Neural-network predictions for known or invented materials (not simulated directly)

formula	space group	method	bulk resistivity at room temperature [μΩ cm]
orthorhombic NdPdGe₂	Cmcm	ML-r2SCAN	28.3
hexagonal TcBe₃	P6₃/mmc	ML-r2SCAN	28.4
hexagonal YAl₇InCo₃Rh₇	P6₃/mmc	ML-PBEsol	26.0
MgCu3Zn9	C2/m	ML-r2SCAN	10.1
Hf2Zr2Bi2PdPt15	Pm	ML-PBEsol	37.0
monoclinic ZrNi₂In₂	C2/m	ML-r2SCAN	18.5
TiOs5	Cmmm	ML-r2SCAN	22.6
cubic Mg₃NiN	Pm3̄m	ML-PBEsol	14.4
cubic Ta₃Be₂SiC	Fd3̄m	ML-r2SCAN	89
VRhGa2	R-3m	ML-r2SCAN	33.6
monoclinic Ta₁₀N₇	C2/m	ML-r2SCAN	62
Ru3MgN	Pm-3m	ML-r2SCAN	17.7